Predictions of a model fitted to DFT for possibly hypothetical materials (not calculations)

[ML-r²SCAN] Bi3GaS6 in C2: formation energy = -0.48 eV per atom
[ML-r²SCAN] BaSr2MnPHF4 in R3m: hole mass = 3.01 m_e
[ML-r2SCAN+rVV10] monolayer Bi2Te3 in contact with Ir (111): unrelaxed work of separation = 1.63 J/m²
[ML-r2SCAN+rVV10] Ga2BAsS2 in P3m1, neutral As vacancy, As-rich: formation energy = 3.09 eV